Formula; Space group; Theory; Work function φ [eV]
CuNi5(101) slab; P4/mmm; ML-r2SCAN; 4.62